Predictions of a model fitted to DFT for known or invented materials (not simulated directly)

formula & space group & functional & reflectivity at the dip [%] \\
\hline
MoNi$_{2}$CuN & #123 & ML-r2SCAN meta-GGA & 46.3 \\
MgRuIrSb & F-43m & ML-r2SCAN meta-GGA & 42.9 \\
Pd2NbZn & P4/mmm & ML-r2SCAN meta-GGA & 46.9 \\
Mn$_{32}$Co$_{31}$ & #229 & ML-r2SCAN meta-GGA & 47.3 \\
HoHg & Pm-3m & ML-r2SCAN meta-GGA & 47.1 \\
Ba$_{2}$CuZn$_{4}$Ga$_{3}$ & #115 & ML-r2SCAN meta-GGA & 52.6 \\
Ti$_{5}$Zn & #65 & ML-r2SCAN meta-GGA & 49.4 \\
Ta$_{2}$NbTe$_{6}$ & #8 & ML-r2SCAN meta-GGA & 34.3 \\
Pt5Co3 & Cmmm & ML-r2SCAN meta-GGA & 63.1 \\
Ti$_{15}$Zn$_{6}$Ag$_{2}$Au & #6 & ML-r2SCAN meta-GGA & 51.5 \\
Co2ZrIn & P63/mmc & ML-r2SCAN meta-GGA & 47.4 \\
LaPdGa$_{3}$Si & #187 & ML-r2SCAN meta-GGA & 55.6 \\